Neural-network predictions (not simulated directly):

## MgTe(11-20) [P63mc]/Ta3N5(001) [Cmcm] interface
ML-r2SCAN+rVV10 with HSE06 band edges results
conduction band offset of MgTe with respect to Ta3N5: 1.72 eV

## AlGaN2(110) [Pmc21] [wurtzite (10-10)]/Y2Ti2O7(100) [Fd-3m] interface
ML-r2SCAN+rVV10 with HSE06 band edges results
conduction band offset of AlGaN2 with respect to Y2Ti2O7: 1.11 eV